Within ML-r²SCAN+rVV10, the hexagonal Ti (0001)/tetragonal InGaAs<sub>2</sub> (100) [zincblende (110)] interface is found to have a d<sub>min</sub> (film–substrate) of 2.47 Å.
the tetragonal TiAlN<sub>2</sub> (001) [rock salt (100)]/cubic SrTe (100) interface was studied in ML-r²SCAN+rVV10, where its d<sub>min</sub> (film–substrate) equals 3.00 Å.
Within ML-r²SCAN+rVV10, the hexagonal NiSb (10-11)/hexagonal Sr (0001) interface, lattice match 3 is found to have a d<sub>min</sub> (film–substrate) of 2.77 Å.
Within ML-r²SCAN+rVV10, Cmce BaSiN2(010) on P21/c La2SiO5(010), fit 2 is found to have a d<sub>min</sub> (film–substrate) of 2.63 Å.
the triclinic HfZrO<sub>4</sub> (110) [baddeleyite (110)]/tetragonal InGaSb<sub>2</sub> (100) [zincblende (110)] interface was studied in ML-r²SCAN+rVV10, where its d<sub>min</sub> (film–substrate) equals 1.96 Å.
Within ML-r²SCAN+rVV10, P63mc BeO(10-10) on Fddd TiSi2(010), fit 3 is found to have a d<sub>min</sub> (film–substrate) of 1.91 Å.
Within ML-r²SCAN+rVV10, the cubic MgCu<sub>2</sub> (100)/cubic BeS (100) interface is found to have a d<sub>min</sub> (film–substrate) of 2.23 Å.
the hexagonal InN (11-20)/monoclinic Lu<sub>2</sub>SiO<sub>5</sub> (20-1) interface was studied in ML-r²SCAN+rVV10, where its d<sub>min</sub> (film–substrate) equals 2.13 Å.
Within ML-r²SCAN+rVV10, Fm-3m YP(100) on Fm-3m ZrB12(100) is found to have a d<sub>min</sub> (film–substrate) of 1.99 Å.
Within ML-r²SCAN+rVV10, the monoclinic GdTaO<sub>4</sub> (11-1)/tetragonal W<sub>5</sub>Si<sub>3</sub> (100) interface, lattice match 3 is found to have a d<sub>min</sub> (film–substrate) of 1.97 Å.
Within ML-r²SCAN+rVV10, Imma Zn2SnO4(010) [spinel (110)] on P21/c Sr2B2O5(001) is found to have a d<sub>min</sub> (film–substrate) of 1.99 Å.
the orthorhombic RuB<sub>2</sub> (001)/hexagonal ZnO (10-10) interface was studied in ML-r²SCAN+rVV10, where its d<sub>min</sub> (film–substrate) equals 2.05 Å.
Within ML-r²SCAN+rVV10, P63mc GaN(10-10) on P63/mmc Co(0001) is found to have a d<sub>min</sub> (film–substrate) of 1.97 Å.
Fm-3m Ir(111) on F-43m InP(100) was studied in ML-r²SCAN+rVV10, where its d<sub>min</sub> (film–substrate) equals 2.27 Å.
Within ML-r²SCAN+rVV10, R-3m RbNdS2(10-11) on R3c BiAlO3(11-20) is found to have a d<sub>min</sub> (film–substrate) of 2.29 Å.
the orthorhombic Sr<sub>3</sub>P<sub>4</sub> (110)/tetragonal ThOTe (001) interface was studied in ML-r²SCAN+rVV10, where its d<sub>min</sub> (film–substrate) equals 3.05 Å.
Within ML-r²SCAN+rVV10, the orthorhombic Al<sub>4</sub>CO<sub>4</sub> (110)/tetragonal MnGa (001) interface is found to have a d<sub>min</sub> (film–substrate) of 1.94 Å.
the orthorhombic Ni<sub>2</sub>Si (100)/tetragonal Si<sub>3</sub>Ge (112) [diamond structure (110)] interface was studied in ML-r²SCAN+rVV10, where its d<sub>min</sub> (film–substrate) equals 2.20 Å.
P63mc InN(0001)A on P-6m2 NbN(10-10) was studied in ML-r²SCAN+rVV10, where its d<sub>min</sub> (film–substrate) equals 1.83 Å.
Within ML-r²SCAN+rVV10, the cubic CrN (100)/tetragonal ZrO<sub>2</sub> (001) interface is found to have a d<sub>min</sub> (film–substrate) of 1.96 Å.
the cubic YB<sub>6</sub> (110)/monoclinic Y<sub>2</sub>Si<sub>2</sub>O<sub>7</sub> (010) interface was studied in ML-r²SCAN+rVV10, where its d<sub>min</sub> (film–substrate) equals 1.60 Å.
Within ML-r²SCAN+rVV10, the cubic TiN (100)/rhombohedral MoS<sub>2</sub> (0001) interface is found to have a d<sub>min</sub> (film–substrate) of 2.74 Å.
the hexagonal ZrNi<sub>3</sub> (10-10)/hexagonal BeO (11-20) interface was studied in ML-r²SCAN+rVV10, where its d<sub>min</sub> (film–substrate) equals 2.06 Å.
the cubic ScPt<sub>3</sub> (100)/cubic Au (100) interface, lattice match 3 was studied in ML-r²SCAN+rVV10, where its d<sub>min</sub> (film–substrate) equals 2.68 Å.